A fitted model's guesses.

crystal; functional; remark; valence band step from GaP₀.₀₆₂₅Sb₀.₉₃₇₅ to Al₀.₂₅Ga₀.₇₅As₀.₂₅Sb₀.₇₅ [eV]
Al0.25Ga0.75As0.25Sb0.75/GaP0.0625Sb0.9375 on InAs(001); ML-HSE06 + spin-orbit coupling; this method failed a lab check; -0.1